These calculated values have been blurred a little, so none is exact

Q: What does approximate HSE06 give for Mn on Al's site in 2H-AlN?
A: The CBM-referenced depth of ε(0/-1) is 3.37 eV.

Q: What does approximate HSE06 give for a nearest-neighbor pair of the O vacancy and a Ti atom occupying a Hf site in monoclinic HfO2?
A: The ε(0/-1) measured down from the conduction band edge is 1.5 eV.